Estimates, from a fitted model

Columns: ML-estimated phononic thermal conductivity [W/(m K)]; ML-estimated Debye temperature Θ_D [K]; ML-estimated heat conductivity [W/(m K)]; ML-estimated formation enthalpy [eV per atom]
Cr2Se4Te: 2.80 225 1.55 -0.52
Mn3Si0.11P0.89: 5.4 427 3.16 -0.42
Cu2PbSe2 (copper lead selenide): 0.82 182 0.66 -0.32
BaSb2Os2: 3.41 211 8.3 -0.28
Ti2FeNiAs2 (R3m): 8.5 430 5.3 -0.77
Ge0.99Zr0.004Ti0.016Te: 1.65 215 1.69 -0.22